Estimated by a model fitted to DFT

Ge, -1 state of P in interstitial configuration, diamond-cubic by ML-r2SCAN -> activation energy for migration 0.61 eV
BAs, interstitially diffusing Sb in charge state +1, zinc-blende by ML-r2SCAN -> energy barrier for diffusion (excluding formation) 1.85 eV
LiTaO3, Sb interstitial in the +5 charge state, rhombohedral by surrogate HSE06 -> activation energy for migration 3.38 eV
orthorhombic Si2N2O, I on the N site paired with a N vacancy with charge +3 by surrogate r2SCAN -> energy barrier for diffusion (excluding formation) 4.47 eV
GaP, interstitial I [-1], zinc-blende by surrogate r2SCAN -> rate-limiting migration barrier 1.02 eV
ZrO2 (space group P21/c), interstitial Pt atoms carrying total charge +4, monoclinic by ML-predicted r2SCAN -> hopping barrier for long-range diffusion 3.47 eV
wurtzite BeO, +1 state of interstitial I by ML-HSE06 -> long-range migration barrier 1.86 eV
Si3N4 (space group P63/m), interstitially diffusing C in charge state 0, β-phase by ML-estimated r2SCAN -> activation energy for migration 1.23 eV
orthorhombic YF3, interstitial Cd atoms in the 0 charge state by ML-estimated r2SCAN -> migration enthalpy 0.61 eV
In2O3 (space group Ia-3), migration of interstitial C, bixbyite, charge +4 by surrogate r2SCAN -> migration barrier 1.71 eV
rock-salt MgO, La substituting Mg and migrating via a Mg vacancy with charge -1 by surrogate r2SCAN -> migration barrier 2.99 eV
fluorite-type NiSi2, interstitially diffusing F by ML-predicted r2SCAN -> migration barrier 0.74 eV
C (space group Fd-3m), Pd migration by the vacancy mechanism, diamond-cubic, on C's site, paired with a vacancy of C, charge 0 by ML-r2SCAN -> migration barrier 7.9 eV
litharge-type SnO, interstitial Mg atom in charge state +2 by estimated HSE06 -> diffusion barrier 0.64 eV
Au (space group Fm-3m), vacancy-assisted Lu on Au sites (with V_Au), fcc by ML-estimated r2SCAN -> hopping barrier for long-range diffusion 0.89 eV
zinc-blende CdTe, Be interstitial with charge 0 by ML-HSE06 -> diffusion barrier 0.67 eV
InP (space group F-43m), Al migration by the vacancy mechanism, zinc-blende, on In's site, paired with a vacancy of In, charge -3 by ML-estimated r2SCAN -> energy barrier for diffusion (excluding formation) 2.26 eV
TaC, Ni_Ta–V_Ta pair, rock-salt by ML-r2SCAN -> kinetic barrier to long-range diffusion 4.04 eV
Ir (space group Fm-3m), interstitial F atoms, fcc by estimated r2SCAN -> activation energy for migration 1.35 eV
3C-SiC, As_C with a neighbouring V_C carrying total charge -2 by ML-estimated r2SCAN -> migration barrier 3.98 eV
rhombohedral LaAlO3, As(i) [+1] by ML-predicted r2SCAN -> diffusion barrier 1.36 eV
zinc-blende ZnTe, Sn_Zn-V_Zn pair in the -2 charge state by estimated HSE06 -> migration energy 1.48 eV
AlN, Co_int in charge state +2, wurtzite by ML-r2SCAN -> energy barrier for diffusion (excluding formation) 1.59 eV
ZnO (space group P63mc), migration of interstitial In, wurtzite, charge +3 by surrogate r2SCAN -> long-range migration barrier 1.08 eV
rutile GeO2, Y interstitial in the +1 charge state by ML-r2SCAN -> rate-limiting migration barrier 1.13 eV
fcc Pt, Cr on the Pt site paired with a Pt vacancy by ML-estimated r2SCAN -> kinetic barrier to long-range diffusion 1.21 eV
Sc2O3 (space group Ia-3), migration of interstitial W, bixbyite, charge +2 by estimated r2SCAN -> migration barrier 2.35 eV
YOF, vacancy-assisted Sb on Y sites (with V_Y) in charge state -3, rhombohedral by ML-estimated r2SCAN -> long-range migration barrier 3.08 eV
Co (space group P63/mmc), Bi migration by the vacancy mechanism, hcp, on Co's site, paired with a vacancy of Co by ML-estimated r2SCAN -> migration barrier 1.13 eV
Si (space group Fd-3m), interstitial C, q = +2, diamond-cubic by ML-estimated r2SCAN -> diffusion barrier 0.83 eV
ZnS (space group F-43m), Nb interstitial carrying total charge 0, zinc-blende by ML-estimated HSE06 -> migration energy 1.22 eV